Estimates for ideal, clean interfaces

a hexagonal GaN(10-10)/orthorhombic KAuO2(011) stack was studied in ML-predicted r2SCAN+rVV10, where its separation work equals 1.18 J/m².
a tetragonal Zr2Si(001)/cubic NbC(100) stack was studied in ML-predicted r2SCAN+rVV10, where its separation work equals 3.18 J/m².
an orthorhombic W2C(101)/orthorhombic KAuO2(001) stack was studied in ML-predicted r2SCAN+rVV10 (remark: this method failed a lab check: work of separation), where its separation work equals 0.45 J/m².
a cubic CoSi(100)/delafossite PtCoO2(11-20) stack was studied in ML-predicted r2SCAN+rVV10, where its separation work equals 2.73 J/m².
Within ML-predicted r2SCAN+rVV10, a cubic Ir(111)/orthorhombic K2PtS2(001) stack (remark: this method failed a lab check: work of separation) is found to have a separation work of 0.69 J/m².
Within ML-predicted r2SCAN+rVV10, a hexagonal Ti2InN(0001)/rhombohedral MgPSe3(0001) stack (remark: this method failed a lab check: work of separation) is found to have a separation work of 3.35 J/m².
Within ML-predicted r2SCAN+rVV10, a TiSi2(010) [Cmcm]/tetragonal Ta3B2(111) stack is found to have a separation work of 4.27 J/m².
Within ML-predicted r2SCAN+rVV10, a film of Os(0001) on rock salt-type ScN(001) (remark: this method failed its lab check) is found to have an ideal work of separation (W_sep) of 2.22 J/m².
Within ML-predicted r2SCAN+rVV10, an antiperovskite Ti3AlC(100)/CsCl-type NdZn(100) stack is found to have a separation work of 2.82 J/m².
Within ML-predicted r2SCAN+rVV10, Fd-3m LaRh2(100) on Pm-3n Nb3Sn(100) is found to have a separation work of 4.35 J/m².
a tetragonal NbAs(103)/CsCl-type PrCd(110) stack was studied in ML-predicted r2SCAN+rVV10, where its separation work equals 2.03 J/m².
Within ML-predicted r2SCAN+rVV10, an α-W(110)/δ-Ni2Si(101) stack is found to have a separation work of 4.85 J/m².
a B2 ErMg(110)/cubic ScPtSb(110) stack was studied in ML-predicted r2SCAN+rVV10 (remark: this method failed a lab check: work of separation), where its separation work equals 2.47 J/m².
Within ML-predicted r2SCAN+rVV10, a marcasite-type CuSe2(001)/cubic LiBr(100) stack (remark: this method failed a lab check: work of separation) is found to have a separation work of 0.29 J/m².
Within ML-predicted r2SCAN+rVV10, an orthorhombic Pd2B(110)/fcc Ac(111) stack is found to have a separation work of 2.9 J/m².
a monoclinic V2O5(001)/rhombohedral RbDyO2(0001) stack was studied in ML-predicted r2SCAN+rVV10, where its separation work equals 0.84 J/m².
Within ML-predicted r2SCAN+rVV10, a hexagonal VB2(10-12)/CsCl-type ThTe(100) stack is found to have a separation work of 4.18 J/m².
Within ML-predicted r2SCAN+rVV10, a delafossite PtCoO2(0001)/rhombohedral AlF3(0001) stack (remark: this method failed a lab check: work of separation) is found to have a separation work of 1.23 J/m².
Within ML-predicted r2SCAN+rVV10, an orthorhombic MoP2(021)/monoclinic NbSb2(10-1) stack is found to have a separation work of 1.43 J/m².
Within ML-predicted r2SCAN+rVV10, a monoclinic ZnWO4(010)/tetragonal BaS3(001) stack is found to have a separation work of 0.41 J/m².
I-4 ZnGa2Te4(100) on I4/mmm Ba4Sb2O(001) was studied in ML-predicted r2SCAN+rVV10, where its separation work equals 0.38 J/m².
a cubic Rb2S(110)/chalcopyrite AgAlTe2(110) stack was studied in ML-predicted r2SCAN+rVV10, where its separation work equals 0.57 J/m².
Within ML-predicted r2SCAN+rVV10, a cubic TmAu(100)/rhombohedral Sr2NI(0001) stack (remark: this method failed a lab check: work of separation) is found to have a separation work of 0.73 J/m².
Within ML-predicted r2SCAN+rVV10, a cubic Nb3Ge(110)/TiO2(101) [I41/amd] stack (remark: this method failed a lab check: work of separation) is found to have a separation work of 2.41 J/m².
R3m Sb2TeSe2(0001) on C2/m Gd3BiO3(20-1) was studied in ML-predicted r2SCAN+rVV10, where its separation work equals 1.23 J/m².
Within ML-predicted r2SCAN+rVV10, a cubic MgPd(111)/cubic Ti2C(111) stack is found to have a separation work of 3.58 J/m².
Within ML-predicted r2SCAN+rVV10, I4/mcm Zr2Si(001) on P63/mmc Tc(0001) is found to have a separation work of 4.32 J/m².
P-3m1 Ag2F(01-11) on P63/mmc Cr2AlC(10-10) was studied in ML-predicted r2SCAN+rVV10, where its separation work equals 1.78 J/m².
a rhombohedral Al4C3(0001)/monoclinic Ag2SiS3(10-1) stack was studied in ML-predicted r2SCAN+rVV10, where its separation work equals 0.54 J/m².
a cubic LaPt2(110)/δ-Ni2Si(100) stack was studied in ML-predicted r2SCAN+rVV10, where its separation work equals 3.05 J/m².
a film of NiAl(110) on δ-MoN-type MoN(10−10) was studied in ML-predicted r2SCAN+rVV10 (remark: this method has passed no lab check, and failed one on pairs that react), where its ideal work of separation (W_sep) equals 2.24 J/m².
Within ML-predicted r2SCAN+rVV10, a cubic ZrRu(100)/tetragonal Cu2ZnGeS4(001) stack (remark: this method failed a lab check: work of separation) is found to have a separation work of 3.01 J/m².